A fitted model's guesses (not simulated directly)

We ran ML-r2SCAN+rVV10 with HSE06 band edges on the CaI2(0001) (P-3m1)/SeO2(100) (P4_2/mbc) interface and found that its valence offset (film less substrate) is 2.57 eV. When the NaNO3(10-11) (R-3c)/TiO2(100) (Pca2_1) interface is calculated with ML-r2SCAN+rVV10 with HSE06 band edges, the valence offset (film less substrate) is -0.41 eV.